Output of a DFT surrogate for materials that may not exist.

Calculations on Pt with Be in solid solution (600 K) with ML-r2SCAN yield a ΔG_seg at grain boundaries of -0.39 eV.
Calculations on GaAs/InAs on Ge(110) with ML-HSE06 + spin-orbit coupling (remark: this method failed a lab check) yield a hole barrier from GaAs into InAs of -0.44 eV.
With an ML model of a dielectric-dependent hybrid + spin-orbit coupling, we obtain for the β-Al₀.₅In₀.₅GaO₃/β-(Al₀.₃₇₅Ga₀.₆₂₅)₂O₃ heterojunction on a (2̄01) β-Al₀.₇₅In₀.₅Ga₀.₇₅O₃ substrate (remark: this method failed a lab check) an electron barrier from β-Al₀.₅In₀.₅GaO₃ into β-Al₀.₇₅Ga₁.₂₅O₃ of 0.31 eV.
Calculations on cubic GaNi₃Sc₂ (Fd3̄m) with ML-r2SCAN yield a predicted bandgap of 0.00 eV.
With ML-r²SCAN+rVV10 with HSE06 band edges, we obtain for the tetragonal ZrO₂(001)/RuAl₂(101) interface a hole barrier from ZrO₂ into RuAl₂ of -4.88 eV.
Calculations on tetragonal NpAcBaN₄ (100) (I4mm) with ML-r2SCAN yield a specific surface energy of 0.83 J/m2.
With ML-r2SCAN, we obtain for hexagonal AgY₃GeS₇ (P6₃) a ΔEf of -1.63 eV per atom.
Calculations on amorphous Pb63Y23In14 oxide with ML-r²SCAN+rVV10 (remark: a learned potential made the glass) yield an elastic modulus (E) of 43.2 GPa.
With ML-r²SCAN+rVV10, we obtain for orthorhombic ordered Sn₀.₇₅Ge₀.₂₅Se (Pmc2₁) a hole effective mass mh* of 0.45 m_0.
With ML-r2SCAN, we obtain for orthorhombic RhCuPt₉CsAs₂ (Amm2) a bulk modulus K of 111 GPa.
Calculations on triclinic C₁₂H₉FN₂O₂Se (P1̄) with ML-r²SCAN+rVV10 yield a predicted bandgap of 2.50 eV.
With ML-r²SCAN+rVV10, we obtain for the Co(0001)/Ti-terminated 312 MAX-structured Ti₃AlC₂(0001) interface (remark: this method failed a lab check) a work of separation of 4.92 J/m2.
With ML-r²SCAN with HSE06 band edges, we obtain for K incorporated on the Ba sublattice (K_Ba) in rhombohedral Nb₂Ba₄TeO₁₂ (R3m) (remark: further charges may be stable) a trap level Et − Ev (0/-1) of 0.85 eV.
With ML-r²SCAN+rVV10, we obtain for amorphous Te₂₄.₄P₄.₅Ta₃.₂O₆₇.₉ (remark: a learned potential made the glass) an elastic modulus (E) of 51.0 GPa.
Calculations on the RuAl(110)/wolframite-structured ZnWO₄(010) interface with ML-r²SCAN+rVV10 (remark: this method failed a lab check) yield a work of separation of 1.14 J/m2.
With ML-r²SCAN+rVV10, we obtain for monoclinic BiYRb₂S₄ (P2/m) an average electron effective mass of 0.46 m_0.